amorphous (Al$_{2}$O$_{3}$)$_{0.367}$(SiO$_{2}$)$_{0.438}$(La$_{2}$O$_{3}$)$_{0.195}$ / ML-DFT-r2SCAN (remark: a learned potential made the glass) / per-atom formation energy -3.25 eV atom⁻¹
Cu$_{4}$SnO$_{5}$ (space group P2/m) / ML-DFT-r2SCAN / shear modulus G 34.4 GPa
Re$_{3}$Si (space group Pm-3n) / ML-r2SCAN, quasi-harmonic to first order / average linear CTE at 300 K (r2SCAN) 6.0 10⁻⁶/K
lanthanum nitride (LaN) (space group Fm-3m), (210) slab, from the bulk band edges / ML-DFT-r2SCAN / VBM depth below vacuum 2.61 eV
Cu$_{11}$As$_{6}$O$_{26}$ (space group P-1) / ML-DFT-r2SCAN / m$_{h}$ 12.3 mₑ
(010) Ga$_{9}$Si$_{2}$BiAs$_{6}$ surface (space group Imm2) / ML-DFT-r2SCAN / surface energy σ 0.62 J/m²
MoSi$_{2}$(110)–1L-BiOI interface / ML-r2SCAN+rVV10 with HSE06 band edges (remark: this method failed a lab check) / n-type Schottky barrier height -0.61 eV
Ca$_{2}$In on top of 3C-SiC(100) / ML-r2SCAN with HSE06 band edges (remark: this method failed a lab check) / n-type Schottky barrier height 0.48 eV
Y$_{5}$SbSe$_{4}$ (space group I4/m) / ML-DFT-r2SCAN / intrinsic resistivity at 300 K 34.8 μΩ-cm
CaNb2O3(PO4)2 (space group C2/c) / ML-DFT-r2SCAN / m$_{h}$ 4.3 mₑ
NiGe (space group P-62c), (0001) surface / an ML model of the study of adsorption in HSE06+D4 (starting from r2SCAN's structures) / OH adsorption energy (HSE06+D4) -0.32 eV
(102) SrCaGaSn surface (space group Amm2) / ML-DFT-r2SCAN / surface energy σ 0.69 J/m²
In2SiS4 (space group C2/m), S migration by the interstitial mechanism, charge: 2, path: the easiest / ML-r2SCAN+rVV10 on a learned potential's paths / barrier height for migration 0.75 eV
LiNi2ScTe2 (space group P-4m2), (110) surface / ML-r2SCAN+rVV10 / surface energy σ 1.17 J/m²
cadmium hafnate (CdHfO$_{3}$) (space group R-3), Cd vacancy diffusion, ion charge: 2, path: the easiest / ML-HSE06 on a learned potential's paths / barrier height for migration 1.05 eV
amorphous Li28Ti22Sb50 / ML-r2SCAN+rVV10 (remark: a learned potential made the glass) / dens. 5.16 g cm⁻³
Ca$_{3}$SiO (space group P4/nbm) / ML-DFT-HSE06 / estimated bandgap energy 0.47 eV
amorphous Hf20Sb8As8Se64 / ML-DFT-r2SCAN (remark: a learned potential made the glass) / static dielectric constant 18.0
monolayer Bi2Se3 on PdTe2 / ML-r2SCAN+rVV10 / unrelaxed work of separation W$_{sep}$ 0.30 J/m²
HfZr$_{2}$N$_{4}$ (space group P4/n) / ML-DFT-r2SCAN / heat of formation -1.80 eV atom⁻¹
bilayer SnPHO$_{3}$ / ML-r2SCAN+rVV10 (remark: this method failed a lab check) / energy per unit area required to separate the layers 0.320 J/m²
Y$_{5}$W$_{2}$C$_{7}$ (space group Cmmm) / ML-DFT-r2SCAN / heat of formation -0.42 eV atom⁻¹
Pnma HfSi(001) on Fd-3m C(100), fit 4 / ML-r2SCAN+rVV10 with HSE06 band edges (remark: this method failed a lab check) / n-type Schottky barrier height 4.19 eV
Ag$_{2}$F(10-10)/GeSb$_{2}$Te$_{4}$(0001) interface / ML-r2SCAN+rVV10 with HSE06 band edges (remark: this method failed a lab check) / n-type Schottky barrier height -0.06 eV